## face-centered cubic palladium, dilute Ru dopant
ML-r2SCAN meta-GGA results
heat of solution ΔH_sol from the pure element: 0.49 eV

## Al in Fm-3m, dilute Rh solute
ML-r2SCAN meta-GGA results
heat of solution ΔH_sol from the pure element: -2.19 eV

## hexagonal rhodium (Rh) in #194, dilute Ni dopant
ML-r2SCAN meta-GGA results
heat of solution ΔH_sol from the pure element: 0.16 eV

## Ti in P63/mmc, dilute Ag solute
ML-r2SCAN meta-GGA results
heat of solution ΔH_sol from the pure element: 0.43 eV

## rhombohedral antimony (Sb) in #166, dilute Si dopant
ML-r2SCAN+rVV10 results
heat of solution ΔH_sol from the pure element: 0.69 eV

## hexagonal ruthenium (Ru) in #194, dilute As dopant
ML-r2SCAN meta-GGA results
heat of solution ΔH_sol from the pure element: 0.75 eV

## Cr in Fm-3m, dilute Sr solute
ML-r2SCAN meta-GGA results
heat of solution ΔH_sol from the pure element: 5.46 eV

## 3C-silver, dilute Zr dopant
ML-r2SCAN meta-GGA results
heat of solution ΔH_sol from the pure element: 0.39 eV

## cubic iridium (Ir) in #225, dilute Ni dopant
ML-r2SCAN meta-GGA results
heat of solution ΔH_sol from the pure element: 0.22 eV